Within ML-DFT-r2SCAN, Sr₄Mg₃Nb₄V₆Cu₆O₃₈ (P1, #1) is found to have a shear modulus of 48 GPa. melt-quenched amorphous SiC₀.₇₈₆ (2.280 g/cm3) was studied in ML-r²SCAN+rVV10 (remark: a learned potential made the glass), where its Young's modulus equals 158 GPa.